Q: What does ML-DFT (r2SCAN) give for Sm3GeSb4O13 (space group P1)?
A: The conduction-band effective mass is 1.78 m0.